crystal	symmetry	case	method	remark	result
β-(AlxGa1−x)2O3 (x = 0.625)/β-Al0.25In0.25Ga1.5O3 heterojunction, coherently strained to (010)-oriented β-Al0.5In0.5GaO3	-	-	an ML model of a dielectric-dependent hybrid + spin-orbit coupling	this method failed a lab check	E_c(β-Al0.25In0.25Ga1.5O3) - E_c(β-Al1.25Ga0.75O3) -1.16 eV
monolayer HfS2 on MoSi2(110)	-	-	ML-r2SCAN+rVV10 with HSE06 band edges	this method failed a lab check	n-type Schottky barrier height 0.27 eV
Ba2InUS6	#31	neutral point defect V_U, U-rich	ML-r2SCAN+rVV10	-	formation enthalpy 7.47 eV
Zr3O	#51	(601) slab	ML-r2SCAN meta-GGA	-	work function Φ 3.56 eV
melt-quenched amorphous Te57Se17Si13Sb13	-	-	ML-r2SCAN+D3	a learned potential made the glass	predicted E_g (without band tails) 1.17 eV
CdZrSnS4	#74	(031) slab	ML-r2SCAN+rVV10	-	work function Φ 4.67 eV
Ra2MnSi2O7	#113	(001) slab, from the bulk band edges	ML-HSE06 hybrid DFT	-	ionization energy 2.83 eV
BaAsF6·H2O	#74	(121) slab	ML-r2SCAN+rVV10	-	ionization energy 7.02 eV
Ra3Mn2O5	#71	-	ML-r2SCAN+rVV10	-	E_f -2.40 eV atom⁻¹
Li2PtS3	P-31m	-	ML-r2SCAN meta-GGA	-	m_e* 0.66 m₀
Sr6SeS5	#12	point defect F_S	ML-r2SCAN+rVV10 with HSE06 band edges	further charges may be stable	trap level E_t − E_v (0/+1) 3.30 eV
Na2Pb2O3	#12	lead diffusing interstitially, ion charge: 2, path: the easiest	ML-r2SCAN on a learned potential's paths	-	barrier height for migration 0.34 eV